Estimates from a network trained on simulations:

With ML-DFT (r2SCAN), we obtain for tetragonal Fe3Zr12Sc (P4/mmm, no. 123) a ρ × λ (worst axis) of 27 ×10⁻¹⁶ Ω m².
With ML-DFT (r2SCAN), we obtain for tetragonal HgZrSiN (P4/nmm, no. 129) a ρ × λ (worst axis) of 65 ×10⁻¹⁶ Ω m².